A fitted model's guesses for materials that may not exist.

We ran ML-r2SCAN on La12Cu5Au (space group Immm) and found that its plasma frequency is 1.91 eV.

When the tetragonal ZnSnP2 (110)/trigonal SiO2 (01-11) interface is calculated with ML-r2SCAN+rVV10 with HSE06 band edges, the valence offset (film less substrate) is 3.40 eV.

We ran ML-r2SCAN on a K2ZnGeTe4(110) slab (space group I-42m) and found that its surface energy is 0.24 J/m².

We ran ML-r2SCAN+rVV10 on a-Ta0.5Zr0.21Si0.17La0.12O2.19 (remark: a learned potential made the glass) and found that its density is 6.30 g/cm³.